Surrogate-model predictions

We ran ML-estimated r2SCAN+rVV10 on Pm-3m CsCl(100) on Pbam Ca2SnO4(010) and found that its interfacial work of separation is 0.7 J/m^2.

We ran ML-estimated r2SCAN+rVV10 on RbTbSe$_2$(0001) on antimony telluride (0001) and found that its interfacial work of separation is 0.3 J/m^2.

We ran ML-estimated r2SCAN+rVV10 on nickel carbide (01-12) on yttrium orthovanadate (110) (remark: this method failed a lab check: work of separation) and found that its interfacial work of separation is 1.3 J/m^2.

We ran ML-estimated r2SCAN+rVV10 on Fm-3m Rh(100) on Pnnm RuP2(101) (remark: this method failed a lab check: work of separation) and found that its interfacial work of separation is 4.2 J/m^2.

We ran ML-estimated r2SCAN+rVV10 on aluminum(100) on tin tungstate (010) (remark: this method failed a lab check: work of separation) and found that its interfacial work of separation is 0.4 J/m^2.

We ran ML-estimated r2SCAN+rVV10 on Fm-3m LaSe(100) on P42/mcm AgTaF6(001) (remark: this method failed a lab check: work of separation) and found that its interfacial work of separation is 1.2 J/m^2.

We ran ML-estimated r2SCAN+rVV10 on YRh$_2$(110) on HoMg(110) and found that its interfacial work of separation is 3.4 J/m^2.

We ran ML-estimated r2SCAN+rVV10 on silver(100) on Sr$_3$SnO(100) and found that its interfacial work of separation is 1.4 J/m^2.

We ran ML-estimated r2SCAN+rVV10 on LuIr$_2$(111) on LaNi$_2$(111) and found that its interfacial work of separation is 4.1 J/m^2.

We ran ML-estimated r2SCAN+rVV10 on bcc tungsten(111) on strontium nitride iodide (10-14) (remark: this method failed a lab check: work of separation) and found that its interfacial work of separation is 1.8 J/m^2.

We ran ML-estimated r2SCAN+rVV10 on a titanium aluminide (101) coating on gallium phosphate (01−12) (remark: this method failed a lab check: a work of adhesion's change between two substrates) and found that its interfacial work of separation is 1.9 J/m^2.

When Pm-3m VTc(110) on I-42m Cu2CdSnTe4(001) is calculated with ML-estimated r2SCAN+rVV10 (remark: this method failed a lab check: work of separation), the interfacial work of separation is 2.2 J/m^2.

We ran ML-estimated r2SCAN+rVV10 on Pd$_2$B(010) on rhodium monotelluride (10-10) and found that its interfacial work of separation is 1.5 J/m^2.

When I4/mcm W2B(001) on Fd-3m HfMo2(100) is calculated with ML-estimated r2SCAN+rVV10, the interfacial work of separation is 5.6 J/m^2.

We ran ML-estimated r2SCAN+rVV10 on trinickel silicide (110) on K$_2$PtS$_2$(011) (remark: this method failed a lab check: work of separation) and found that its interfacial work of separation is 1.6 J/m^2.

When Cmcm TiSi2(001) on I4/mcm Ta2Ni(211) is calculated with ML-estimated r2SCAN+rVV10, the interfacial work of separation is 4.1 J/m^2.